* NaCuNiSnO4 (P2/m), (102) surface: an ML model of the study of adsorption in HSE06+D4 (starting from r²SCAN's structures) ΔE_ads(OH) at the HSE06-D4 level 0.5 eV
* La0.9Ca0.1O1.24N0.14/4H-SiC insulator-semiconductor interface: ML-r²SCAN with hybrid band edges (remark: a learned potential made the glass; this method failed a lab check) electron tunneling barrier -0.2 eV
* junction between Al0.125Ga0.875As0.625P0.375 and In0.25Al0.375Ga0.375P, coherently strained to (110)-oriented Zn0.3125Cd0.6875Se: ML-HSE06+SOC (remark: this method failed a lab check) conduction band offset Ec(In0.25Al0.375Ga0.375P) − Ec(Al0.125Ga0.875As0.625P0.375) 0.2 eV
* melt-quenched amorphous Pb0.51Li0.49Ox: ML-r²SCAN+rVV10 (remark: a learned potential made the glass) ρ 6.7 g/cm³
* melt-quenched amorphous Mg–Ge–Te (20 at.% Mg, 12 at.% Ge and 68 at.% Te): ML-r²SCAN with HSE06's shift (remark: a learned potential made the glass; this method failed a lab check) estimated Tauc gap 0.9 eV
* monoclinic Ba8Sr8GaCu15O24 (P21/c): ML-r²SCAN, quasi-harmonic to first order r²SCAN orientation-averaged coefficient of linear thermal expansion at 300 K 10 ppm/°C
* triclinic Rb8Bi3Ta5O24 (P1): ML-r²SCAN modulus of elasticity in shear 42 GPa
* monoclinic Hf3In2Cu3Ge2Pd8 (P2/m): ML-r²SCAN heat of formation -0.5 eV atom⁻¹